Estimated by a model fitted to DFT

1. ferroelectric orthorhombic hafnium(IV) oxide, (Ag_{Hf} + O_{i}) complex: ML-hybrid DFT (HSE06) complex binding energy for (Ag_{Hf}–O_{i})^{••} formed from Ag_{Hf}^{×} + O_{i}^{••} (isolated defects minus complex) 1.15 eV
2. low quartz (silicon(IV) oxide), (Cu_{Si} + F_{O}) complex: estimated hybrid DFT (HSE06) complex binding energy for p-type limit, E_F = E_v (isolated defects minus complex) 1.41 eV
3. rutile germanium(IV) oxide, (C_{O} + P_{O}) complex: estimated hybrid DFT (HSE06) complex binding energy for (C_{O}–P_{O})^{•••••} formed from C_{O}^{••••} + P_{O}^{•} (isolated defects minus complex) 2.7 eV
4. 4H-carborundum, (Cl_{i} + Li_{i}) complex: surrogate hybrid DFT (HSE06) complex binding energy for neutral pair from neutral constituents (isolated defects minus complex) 2.67 eV
5. hafnium(IV) silicate (space group I41/amd), (C_{O} + Ga_{Hf}) complex: estimated hybrid DFT (HSE06) complex binding energy for (C_{O}–Ga_{Hf})′′′ formed from C_{O}′′ + Ga_{Hf}′ (isolated defects minus complex) -0.11 eV
6. α-Al2O3 (space group R-3c), Nb on Al's site next to Si on O's site: surrogate hybrid DFT (HSE06) complex binding energy for (Nb_{Al}–Si_{O})^{•} formed from Nb_{Al}^{•} + Si_{O}^{×} (isolated defects minus complex) 2.25 eV
7. hexagonal lanthanum sesquioxide, (Be_{La} + C_{O}) complex: surrogate hybrid DFT (HSE06) complex binding energy for n-type limit, E_F = E_c (isolated defects minus complex) 0.02 eV
8. rutile tin(IV) oxide, defect pair of a Ga-on-O substitution and an interstitial vanadium atom: ML-estimated hybrid DFT (HSE06) complex binding energy for (Ga_{O}–vanadium_{i})^{••} formed from Ga_{O}^{×} + vanadium_{i}^{••} (isolated defects minus complex) 2.04 eV
9. wurtzite AlN (space group P63mc), Hf on Al's site next to La on Al's site: ML-predicted hybrid DFT (HSE06) complex binding energy for neutral pair from neutral constituents (isolated defects minus complex) 0.38 eV
10. cubic scandium sesquioxide, (La_{Sc} + v_{Sc}) complex: surrogate hybrid DFT (HSE06) complex binding energy for (La_{Sc}–v_{Sc})^{×} formed from La_{Sc}^{×} + v_{Sc}^{×} (isolated defects minus complex) 0.66 eV
11. elemental silicon-I, (Ag_{Si} + F_{Si}) complex: ML-estimated hybrid DFT (HSE06) complex binding energy for (Ag_{Si}–F_{Si})′ formed from Ag_{Si}′ + F_{Si}^{×} (isolated defects minus complex) 2.7 eV
12. indium gallium zinc oxide (space group P2/m), (Sr_{Zn} + Zn_{Ga}) complex, alloy in an ordered configuration: ML-predicted hybrid DFT (HSE06) complex binding energy for (Sr_{Zn}–Zn_{Ga})^{•} formed from Sr_{Zn}^{•} + Zn_{Ga}^{×} (isolated defects minus complex) 0.31 eV
13. zinc-blende aluminium arsenide, (F_{As} + N_{As}) complex: surrogate hybrid DFT (HSE06) complex binding energy for neutral pair from neutral constituents (isolated defects minus complex) 0.42 eV
14. zinc-blende InP (space group F-43m), B on In's site next to I on P's site: ML-predicted hybrid DFT (HSE06) complex binding energy for (B_{In}–I_{P})^{••} formed from B_{In}^{×} + I_{P}^{••} (isolated defects minus complex) 0.34 eV
15. tetragonal strontium titanium trioxide (space group I4/mcm), (Al_{Sr} + C_{Sr}) complex: ML-hybrid DFT (HSE06) complex binding energy for (Al_{Sr}–C_{Sr})^{•••} formed from Al_{Sr}^{•} + C_{Sr}^{••} (isolated defects minus complex) 0.46 eV
16. β-gallium sesquioxide (space group C2/m), (Be_{i} + Mn_{i}) complex: estimated hybrid DFT (HSE06) complex binding energy for (Be_{i}–Mn_{i})^{•••} formed from Be_{i}^{••} + Mn_{i}^{•} (isolated defects minus complex) -0.46 eV
17. rhombohedral lanthanum aluminium oxide, (Cd_{Al} + Zr_{Al}) complex: ML-predicted hybrid DFT (HSE06) complex binding energy for (Cd_{Al}–Zr_{Al})^{•} formed from Cd_{Al}^{×} + Zr_{Al}^{•} (isolated defects minus complex) 0.13 eV
18. 2H-tungsten(IV) selenide, (Ba_{W} + P_{Se}) complex: ML-estimated hybrid DFT (HSE06) complex binding energy for (Ba_{W}–P_{Se})^{×} formed from Ba_{W}^{•} + P_{Se}′ (isolated defects minus complex) 0.94 eV
19. β-trisilicon tetranitride, (O_{N} + Te_{N}) complex: ML-estimated hybrid DFT (HSE06) complex binding energy for (O_{N}–Te_{N})′′ formed from O_{N}′ + Te_{N}′ (isolated defects minus complex) 1.78 eV
20. wurtzite gallium mononitride (space group P63mc), (Be_{Ga} + Sr_{Ga}) complex: ML-estimated hybrid DFT (HSE06) complex binding energy for neutral pair from neutral constituents (isolated defects minus complex) 1.27 eV
21. MgO (space group Fm-3m), Hf on Mg's site next to Re on Mg's site: ML-predicted hybrid DFT (HSE06) complex binding energy for neutral pair from neutral constituents (isolated defects minus complex) 1.17 eV
22. monoclinic zirconium(IV) oxide, (C_{Zr} + O_{i}) complex: estimated hybrid DFT (HSE06) complex binding energy for (C_{Zr}–O_{i})′′′′′′ formed from C_{Zr}′′′′ + O_{i}′′ (isolated defects minus complex) -0.47 eV
23. cubic Y2O3 (space group Ia-3), Zn on Y's site next to interstitial H: surrogate hybrid DFT (HSE06) complex binding energy for (Zn_{Y}–H_{i})^{••} formed from Zn_{Y}^{•} + H_{i}^{•} (isolated defects minus complex) 0.38 eV
24. rutile TiO2 (space group P42/mnm), B on Ti's site next to Mo on Ti's site: surrogate hybrid DFT (HSE06) complex binding energy for E_F = E_v + E_g/2 (isolated defects minus complex) 0.38 eV